Machine-learning estimates, not calculations

estimated r2SCAN+rVV10 run on chalcopyrite AgAlTe2(110)/TiO2(100) (P4_2/mnm) finished: W_sep = 0.71 J/m2
estimated r2SCAN+rVV10 run on cubic LaMg2(110)/cubic GaN(110) (remark: this method failed a lab check: work of separation) finished: W_sep = 2.43 J/m2
estimated r2SCAN+rVV10 run on orthorhombic Cr3C2(001)/orthorhombic Ag2O3(010) (remark: this method failed a lab check: work of separation) finished: W_sep = 7.57 J/m2
estimated r2SCAN+rVV10 run on cubic YPt3(100)/α-Th(100) finished: W_sep = 4.64 J/m2